Predictions of a model fitted to DFT for possibly hypothetical materials (not simulated directly).

| Formula | Symmetry | Theory | Remark | top zone-centre optical mode [cm-1] |
|---|---|---|---|---|
| Mg2Ti3Al3ZnO13 | P21 | ML-r2SCAN0 | without LO-TO splitting | 805 |
| Gd4V3O4Se5 | R-3m | ML-r2SCAN | without LO-TO splitting | 522 |
| ZnIn2S4 | Fd-3m | ML-r2SCAN | without LO-TO splitting | 349 |
| TbInS2 | P21/c | ML-r2SCAN | without LO-TO splitting | 292 |
| MgSr3O4 | Cmmm | ML-r2SCAN | without LO-TO splitting | 500 |
| MgPtS2 | Pmna | ML-r2SCAN | without LO-TO splitting | 386 |
| Cu2CdSiN3S | Cm | ML-r2SCAN | without LO-TO splitting | 922 |
| Sr2CrSbO6 | C2/m | ML-r2SCAN+U | without LO-TO splitting | 787 |
| AgGeF6 | P1 | ML-r2SCAN | without LO-TO splitting | 663 |
| trilithium nitride | Fm-3m | ML-r2SCAN | without LO-TO splitting | 587 |
| BaSnP2Se8 | P-3 | ML-r2SCAN+rVV10 | without LO-TO splitting | 463 |
| Zn3Be6SeS8 | P21/c | ML-r2SCAN | without LO-TO splitting | 627 |
| SrCaZn2Te4 | P1 | ML-r2SCAN+rVV10 | without LO-TO splitting | 214 |
| trisodium arsenide | P63cm | ML-r2SCAN | without LO-TO splitting | 206 |
| Na4VNb3O12 | R3 | ML-r2SCAN | without LO-TO splitting | 915 |
| Sr7Ti2As4O21 | R-3m | ML-r2SCAN | without LO-TO splitting | 852 |